Estimated by a model fitted to DFT

crystal & functional & W$_{sep}$ [J/m2] \\
\hline
Im-3m W(100)/I-4 Ni$_{3}$P(100) & ML-estimated r²SCAN+rVV10 & 5.5 \\